Surrogate-model predictions for possibly hypothetical materials

[ML-r²SCAN+rVV10 with HSE06 band edges] LaRh₂(110) contact on silver aluminum selenide (110) (remark: this method failed a lab check): hole barrier = 1.51 eV
[ML-r2SCAN meta-GGA] Mn3Ir [Pmmm]: absorption of a small sphere in water (700 to 1350 nm) = 3.94 μm²/μm³